{"formula": "InTi₁₁B₄N₃", "sg": "C2/m", "xc": "ML-DFT-r2SCAN", "average linear thermal expansivity at T = 300 K [ppm/°C]": 6.9}
{"formula": "SnPb₃Ge₄Te₈", "sg": "R3m", "xc": "ML-r2SCAN+rVV10", "shear modulus [GPa]": 25.9}
{"formula": "bilayer MnO", "xc": "ML-r2SCAN+rVV10", "remark": "this method failed a lab check", "interfacial work of separation [J m⁻²]": 0.434}
{"formula": "Ru5Sn4", "sg": "Pnma", "case": "(100) surface", "xc": "ML-DFT-r2SCAN", "surface formation energy [J m⁻²]": 1.35}
{"formula": "Ga₄Rh₃YLa₂", "sg": "P4̄m2", "xc": "ML-DFT-r2SCAN", "bare plasma frequency ω_pl [eV]": 3.54}
{"formula": "Ru₃Ir₂Mo₁₀S₂₀", "sg": "P1̄", "xc": "ML-r2SCAN, quasi-harmonic to first order", "r²SCAN orientation-averaged coefficient of linear thermal expansion at 300 K [ppm/°C]": 7.3}
{"formula": "In0.0625Ga0.9375As0.6875Sb0.3125/InAs0.1875P0.8125 on InP(001)", "xc": "ML-HSE06 with spin–orbit coupling", "remark": "this method failed a lab check", "valence band offset of In₀.₀₆₂₅Ga₀.₉₃₇₅As₀.₆₈₇₅Sb₀.₃₁₂₅ with respect to InAs₀.₁₈₇₅P₀.₈₁₂₅ [eV]": 0.63}
{"formula": "a-C₀.₈₃Si₀.₁N₀.₀₇ (2.153 g/cc)", "xc": "ML-r2SCAN+rVV10", "remark": "a learned potential made the glass", "formation energy relative to the pure elements [eV/atom]": 0.45}
{"formula": "(001)-oriented Cr₈YLa₇Te₁₆O₈ surface", "sg": "Cmm2", "xc": "ML-DFT-r2SCAN", "surface formation energy [J m⁻²]": 0.58}
{"formula": "GaS (gallium(II) sulfide)", "sg": "P6₃/mmc", "case": "fluorine substitutional on sulfur", "xc": "ML-DD-RSH-CAM", "remark": "further charges may be stable", "acceptor level (0/-) above E_v [eV]": 1.70}
{"formula": "a-Ge₃₁P₄₁Se₁₂Te₁₆", "xc": "ML-r2SCAN+rVV10", "remark": "a learned potential made the glass", "modulus of elasticity in tension [GPa]": 34.5}
{"formula": "indium arsenide (111)A on KErTe₂(0001)", "xc": "ML-r2SCAN+rVV10 with HSE06 band edges", "remark": "4f levels left out", "valence band offset of InAs with respect to KErTe₂ [eV]": -0.10}